- orthorhombic LaTiSbO6 (Pna21, no. 33): ML-DFT-r2SCAN estimated direct band gap deformation potential ∂Eg,dir/∂ln V -3.12 eV
- monoclinic Cd2Al2O5 (Cc, no. 9): ML-DFT-r2SCAN estimated direct band gap deformation potential ∂Eg,dir/∂ln V -2.64 eV
- orthorhombic CaSbS2Cl (Pnma, no. 62): ML-DFT-r2SCAN estimated direct band gap deformation potential ∂Eg,dir/∂ln V 0.00 eV
- tetragonal Tl3NbSe4 (P-4, no. 81): ML-r2SCAN+rVV10 estimated direct band gap deformation potential ∂Eg,dir/∂ln V 2.70 eV
- monoclinic Cd2Ge2AsP3 (C2, no. 5): ML-r2SCAN+rVV10 estimated direct band gap deformation potential ∂Eg,dir/∂ln V -6.14 eV
- monoclinic SrMn3Si2GeO10 (C2/c, no. 15): ML-r2SCAN+U estimated direct band gap deformation potential ∂Eg,dir/∂ln V 0.14 eV
- monoclinic K4Pt4OBr12 (Cm, no. 8): ML-r2SCAN+U+rVV10 estimated direct band gap deformation potential ∂Eg,dir/∂ln V 0.98 eV
- orthorhombic La2GeO2S3 (Pnma, no. 62): ML-DFT-r2SCAN estimated direct band gap deformation potential ∂Eg,dir/∂ln V 0.46 eV